Estimates from a network trained on simulations for materials that may not exist (not calculations):

We ran ML-HSE06 on a (3-1-21)-oriented surface of FeSnF6·6H2O (space group R-3) (from the bulk band edges) and found that its ionization potential (IP) is 5.8 eV.